Surrogate-model predictions

At the surrogate HSE06 level, the nearest-neighbour configuration of Mo at a site normally held by Ga and In on the Ga sublattice in β-Ga2O3 (C2/m) shows a binding energy (Fermi level at mid-gap) of -0.01 eV. At the estimated HSE06 level, one Fe atom in an interstitial position directly beside a single Zr atom replacing B in bulk hexagonal BN shows an equilibrium binding energy at the conduction band's bottom of 1.82 eV. According to ML-HSE06, C on the Si sublattice next to Ag substituting for Si in 4H-SiC (remark: shallow levels aren't counted) has a E(-1/-2) − E_VBM of 1.73 eV. According to ML-predicted HSE06, Al substituting for Ge next to an extra Cu atom between lattice sites in germanium has an equilibrium binding energy at the conduction band's bottom of 0.42 eV. According to estimated HSE06, the nearest-neighbour pair of the S-on-N substitution and a vacancy on the N sublattice in wurtzite GaN (P63mc) (remark: shallow levels aren't counted) has a distance of the +1/0 level below the conduction band of 0.63 eV. According to ML-predicted HSE06, a complex of the Al vacancy and a vacancy on the Al site in wurtzite AlN (P63mc) (remark: shallow levels aren't counted) has a -2/-3 level relative to the VBM of 3.07 eV. According to estimated HSE06, an extra F atom between lattice sites next to Si on the Ga sublattice in zinc-blende GaAs has a binding energy with the Fermi level at mid-gap of 0.49 eV. At the surrogate HSE06 level, the nearest-neighbour pair of one Fe atom in place of a host Si atom and interstitial Be in hafnon (HfSiO4) (remark: shallow levels aren't counted) shows a +1/0 ionization level above the VBM of 3.1 eV. According to surrogate HSE06, a single Cd atom replacing Hf immediately neighbouring F substituting for O in polar orthorhombic HfO2 has a pair binding energy (Cd_Hf(0) + F_O(+1) → Cd_Hf–F_O(+1)) of 0.5 eV. According to estimated r2SCAN, migration of interstitial N in YOF (R-3m) (rhombohedral, charge -1) has a migration barrier of 1.39 eV. At the surrogate HSE06 level, As in interstitial configuration, q = -1 in Cu2O (Pn-3m) (cuprite) shows a migration barrier of 0.68 eV. According to surrogate r2SCAN, the interstitial Ta atom in the +2 charge state in SnO2 (P42/mnm) (rutile) has a migration enthalpy of 1.46 eV. According to estimated HSE06, a nearest-neighbor pair of Ta replacing an In atom and N replacing an O atom in crystalline InGaZnO4, with Ga and Zn ordered in rows has a binding energy with the Fermi level at mid-gap of 0.47 eV. According to estimated HSE06, substitutional C on the O site adjacent to one Li atom in place of a host Al atom in α-Al2O3 (R-3c) has a binding energy (positive if they attract) (C_O(+6) + Li_Al(-1) → C_O–Li_Al(+5)) of 4.95 eV. According to ML-HSE06, the nearest-neighbour pair of the Sb-on-B substitution and the F_i defect in zinc-blende BAs (remark: shallow levels aren't counted) has a transition level above valence band (+1/0) of 1.55 eV. At the ML-predicted HSE06 level, a complex of F replacing a Se atom and a vacancy on the Se site in 2H-WSe2 shows a neutral-state association energy of 0.5 eV. At the surrogate HSE06 level, a hafnium atom occupying a zinc site paired with substitutional silicon on the zinc sublattice in wurtzite ZnO shows a neutral-state association energy of -1.28 eV. According to ML-HSE06, vacancy-mediated Zr_Zn (V_Zn partner), q = 0 in ZnTe (zinc-blende) has a rate-limiting migration barrier of 1.52 eV. At the ML-estimated HSE06 level, Ca on Si's site next to N on O's site in α-quartz SiO2 (remark: shallow levels aren't counted) shows a +1/0 level relative to the VBM of 2.38 eV. According to ML-estimated HSE06, S occupying one O site immediately neighbouring Ti at a site normally held by Hf in Hf0.5Zr0.5O2 in hafnia's polar orthorhombic form, with Hf and Zr in alternate (001) planes (remark: shallow levels aren't counted) has a location of ε(0/-1) above the valence band edge of 3.86 eV. According to ML-estimated HSE06, Mg on Zr's site next to Si on O's site in baddeleyite (ZrO2) (remark: shallow levels aren't counted) has a E(+2/0) − E_VBM of 3.44 eV. At the surrogate r2SCAN level, B on interstitial sites, q = +1 in garnet Y3Al5O12 shows a hopping barrier for long-range diffusion of 1.25 eV. According to ML-predicted HSE06, a nearest-neighbor pair of a V_Si vacancy and magnesium substituting for silicon in sinoite (Si2N2O) has a binding energy (positive if they attract) (Fermi level at the conduction band's bottom) of -2.7 eV. According to estimated HSE06, Ca migration by the vacancy mechanism in TiO2 (P42/mnm) (rutile, on Ti's site, paired with a vacancy of Ti, charge -6) has a kinetic barrier to long-range diffusion of 1.83 eV.